Surrogate-model predictions

{"compound": "monoclinic Ga2O3", "system": "1NN complex of the W_Ga substitutional defect with the La-on-Ga substitution", "method": "ML-estimated HSE06", "equilibrium binding energy at mid-gap [eV]": 0.08}
{"compound": "silicon", "system": "first-neighbour pair formed by an interstitial F atom and an interstitial Be atom", "method": "surrogate HSE06", "remark": "shallow levels aren't counted", "energy of the +1/-1 transition above the valence band top [eV]": 1.04}